Estimates, from a fitted model

Each compound, then its ML-estimated electrical resistivity ρ [microhm-centimetres]
Rh₀.₅Ru₀.₅As | 253
Mo₀.₉Ta₀.₁ | 7.4
B4 Cr1 Nd1 | 99
Nd1 Pd2 Sn1 | 86
C4 Er4 Rh13 | 61
Nb6 P6 Sc1 | 83
La1 Sc2 (Fd3̄m) | 104
Ce33 Fe13 Ga18 N34 (Im3̄m) | 200
Pr3Sn13Ru4 | 147
Au1 V8 | 57
N1 Na1 Pb3 | 122
Ca4Co4Ge3 (C2/c) | 73
AlTa4Si3 | 59
La11 Pd4 Sb9 (Cmmm) | 172
Al1 Tb2 V2 | 125
Ge8 Ti11 | 133
Gd1 In1 Mn3 | 140
Pd1 Sn1 Te1 | 76
Au1 Ir1 | 15.4
FePtSi | 208
Bi1 Ni3 P6 Ta1 Zr6 | 120
Ga1 Lu1 Ni1 | 53
Ru2V3 | 64
Er4Mn9Si11 | 139
Fe₀.₉₈Co₀.₀₂B | 92
Au1 Ho1 W1 | 54
Al4 Eu2 Ge2 Ni1 | 82
Bi9 Mn4 Si9 | 219
Ca1 Fe1 Ni1 P2 | 94
Ba5 Cu1 Pb3 | 232
Ge1 Pd2 | 27.7
YTa6Fe6 | 99